Formula & Symmetry & Theory & Result \\
\hline
orthorhombic CaCoAsO$_4$ & Pnma & ML-r2SCAN+U & vibrational free energy F$_{vib}$ at T = 298 K 37 meV/atom \\
rhombohedral zinc metasilicate (ZnSiO$_3$) & R-3 & ML-HSE06+D3 & estimated smallest direct gap 6.39 eV \\
cubic Ti$_3$Rh intermetallic & Pm-3n & ML-DFT-r2SCAN & highest phonon frequency ω$_{max}$ 297 1/cm \\
tetragonal Mn$_2$GeCl$_6$ & P-42$_1$m & ML-r2SCAN+rVV10 & m*$_{DOS}$,h 4.3 m_0 \\
UVI6 & C2/m & ML-r2SCAN+U+rVV10 & spin-orbit-corrected formation energy per atom -0.93 eV atom⁻¹ \\
tetragonal NdCrAsO & P4/nmm & ML-DFT-r2SCAN & Debye-averaged speed of sound 2.71 km s⁻¹ \\
Rb6Ba4Cu12Se13 & Im-3 & ML-r2SCAN with spin–orbit coupling & spin-splitting coefficient α for conduction electrons 0.0000 eV Å \\
Fd-3m LiGa(110) on F-43m ScPdSb(110) & - & ML-r2SCAN+rVV10 & shortest distance across the interface 2.60 Å \\